Estimates for ideal, clean interfaces

{"formula": "film of TiSi2(010) (Cmcm) on spinel MgIn2S4(100)", "xc": "estimated r2SCAN+rVV10", "remark": "this method failed a lab check: work of separation", "ideal work of separation (W_sep) [J/m^2]": 1.6}